These calculated values have been blurred a little, so none is exact

With approximate hybrid DFT (HSE06), we obtain for La on Al's site next to Si on Al's site in alpha-Al2O3 in R-3c a transition level above valence band (+3/+2) of 0.1 eV.

Calculations on La on Hf's site next to Si on Hf's site in monoclinic HfO2 in P21/c with approximate hybrid DFT (HSE06) yield a transition level above valence band (0/-1) of 1.73 eV.